Machine-learning estimates:

Formula  Symmetry  Theory  Electron effective mass [m_e]
C₃₂H₃₄N₂O₂S₂  P1̄, triclinic  ML-r²SCAN+rVV10  5.8
K₃HfSbF₁₀  P2₁, monoclinic  ML-r2SCAN  3.1
Ag3VF8  C222  ML-r2SCAN  10.3
NiIrF6  C2/c  ML-r²SCAN+U  16.4
KNaCeBr₆  P3̄1c, trigonal  ML-r²SCAN+U  48
In₃GeP₂PbO₁₁  C2/c, monoclinic  ML-r2SCAN  1.24
Ba(AsF6)2  P-4m2  ML-r²SCAN+rVV10  0.91
ordered Na₀.₅Li₀.₅SrF₃  R3, rhombohedral  ML-r²SCAN+U  0.57
Y₂Cu₂O₂SeS  P4mm, tetragonal  ML-r2SCAN  0.35
Ba3ZnRuIrO9  P-3m1  ML-r2SCAN  6.0
CsNb₇Pb₃Cl₄O₁₉  C2/c, monoclinic  ML-r²SCAN+rVV10  1.49
CoFeIn₂O₆  P3m1, trigonal  ML-r²SCAN+U  7.3
Sr₂MnRu₄N₆O₂₇  P2₁, monoclinic  ML-r2SCAN  16.8
PIrSe₆  P1̄, triclinic  ML-r2SCAN  0.85
SmB₅O₉  P2₁/c, monoclinic  ML-r2SCAN  4.2
Ca₃Mg₃Ga₂N₆  Cmcm, orthorhombic  ML-r2SCAN  0.265
HgCN₂  P1, triclinic  ML-r²SCAN+rVV10  0.79
Y₂AgAlS₅  Cmc2₁, orthorhombic  ML-r2SCAN  0.87
Zn2ZrS4  P4122  ML-r2SCAN  0.39
Ba₈AgP₅  P2₁/m, monoclinic  ML-r²SCAN+rVV10  1.29
CsPbVO₄  P2₁/m, monoclinic  ML-r2SCAN  3.6
Na2MnF4  Pbam  ML-r²SCAN+U  0.55
Sr₂BiV₂O₇(AsO₄)  P2₁/c, monoclinic  ML-r2SCAN  6.7
K₂VSbS₅  Pbam, orthorhombic  ML-r²SCAN+rVV10  4.2
RbAuF₄  Immm, orthorhombic  ML-r2SCAN  3.8
BaYCo₄O₇  R3m, rhombohedral  ML-r²SCAN+U  9.2
Al₂SiO₅  Cc, monoclinic  ML-r2SCAN  0.44
C6H8Cl2N2Cu  P2/c  ML-r²SCAN+rVV10  21.8
ZnAsAlTeSe₃  P1, triclinic  ML-r²SCAN+rVV10  0.50
CaBiO(CO3)F  P-1  ML-r²SCAN, without spin-orbit coupling, over all directions  0.92
C₁₀H₁₁PbNO₈  P1̄, triclinic  ML-r²SCAN+rVV10  5.2
KTaSi2S7  P-1  ML-r2SCAN  1.66